In place of calculations or measurements, all entries below give a machine-learned model's estimate of what the named method would yield. Some random noise has been added.

In the ML-r2SCAN description of substitutional C at the interface of Ge(111) with an overlayer of ZrSi (remark: an idealized interface), the best-site segregation energy is -1.4 eV.
Checked the ML-r2SCAN minimum segregation energy (interface minus semiconductor interior, at the most favourable site) for the amorphous Sc0.8Y0.2O1.5/Si(001) heterointerface hosting Cr at an interstitial site (remark: an idealized interface; a learned potential made the glass) and got about 0.0 eV.
Applied to substitutional Sn on the Si site at the interface that Si(001) forms with Ti2Cu3 (remark: an idealized interface), ML-r2SCAN gives the segregation energy per dopant atom as about -0.72 eV.
ML-r2SCAN+rVV10 predicts the impurity-modified work of separation for the Ag(001)/fluorite-type CaF2(111) boundary decorated with Ti at 6.7 atoms per nm² (remark: this method failed a lab check: a work of adhesion's change between two substrates) to be 1.16 J/m².
System: a pair of adjacent defects in SiGe, ordered as zinc blende (the real alloy is random) comprising substitutional Sb on the Si site and interstitial Ni; functional: ML-HSE06; binding energy (drop in energy from two distant neutral defects to one neutral pair): 0.5 eV.
For reference, the ML-r2SCAN relaxed work of adhesion for an interface holding N at a coverage of 0.62 ML between Os(0001) and Ga2O3(100) (β-gallia structure) (remark: not checked against measurements) is 0.07 J/m².
Note on Co(0001) on rock salt-type BaO(001) with 3.9e14 atoms/cm² of Zr trapped beneath the film (remark: not checked against measurements): relaxed film-substrate work of separation with ML-r2SCAN is 1.2 J/m².
As for W at an interstitial site paired with Ta occupying one Ge site at nearest-neighbour distance in SiGe, ordered as zinc blende (the real alloy is random), the defect-pair binding energy (all species neutral, positive for attraction) with ML-HSE06 comes out at 1.09 eV.
The predicted relaxed work of separation (impurity left on the energetically preferred surface) for the Cu(111)-on-TiN(001) (rock salt structure) interface carrying an amount of S equivalent to 1/3 ML (remark: not checked against measurements), using ML-r2SCAN, is about 0.8 J/m2.
For P on the Zn sublattice with the Ba-on-Zn substitution as its nearest neighbour in ZnSe (F-43m), ML-HSE06 gives the pair dissociation energy (energy needed to split the neutral pair into isolated neutral defects) as 0.85 eV.
The value we adopt for the ML-r2SCAN+rVV10 relaxed separation energy per unit area of the Bi(0001)/ZrSiO4(101) (zircon structure) boundary decorated with 6.8 atoms/nm² of O (remark: this method failed a lab check: a work of adhesion's change between two substrates) is 0.6 J/m2.
The predicted relaxed separation work for a film of CuAu(101) on LaAlO3(10-10) (rhombohedral perovskite structure) with 6.4 S atoms per square nanometre at the interface (remark: this method failed a lab check: a work of adhesion's change between two substrates), using ML-r2SCAN+rVV10, is about 0.65 J/m2.
Method: ML-r2SCAN+rVV10; property: work of separation (relaxed separated slabs minus the joined interface, per unit area, with the impurity on its preferred side); structure: Al(001) deposited over 3.3 atoms/nm² of Cl on orthorhombic perovskite-type LaScO3(100) (remark: this method failed a lab check: a work of adhesion's change between two substrates); value: 1.43 J/m2.
This section concerns the nearest-neighbour pair of In occupying one Mo site and Se substituting for S in bulk 2H-MoS2, whose pairing energy (isolated neutral defects minus neutral pair, positive if bound) in ML-HSE06 is 0.0 eV.
The short answer is that the ML-r2SCAN minimum segregation energy (interface minus semiconductor interior, at the most favourable site) for the amorphous HfO2/Si3Ge(001) heterointerface hosting a single Se atom replacing Si (remark: an idealized interface; a learned potential made the glass) is about -1.1 eV.
At the ML-HSE06 level, the defect-defect binding energy for one Nb atom in place of a host Ge atom and B on a host lattice site on neighbouring sites in Ge (Fd-3m) (remark: all defects neutral) is 1.1 eV.
Our ML-r2SCAN estimate of the interface segregation energy (lowest-energy interface site minus semiconductor bulk site) for C on the Si sublattice at the buried interface of Cr3Si-covered SiGe(110) (remark: an idealized interface) is about -1.05 eV.
In the ML-r2SCAN description of Sc(0001) bonded to Ta-ended Ta2B(001) (CuAl2 structure) with 3/4 ML of F in between (remark: not checked against measurements), the relaxed separation energy per unit area is about 2.2 J/m2.
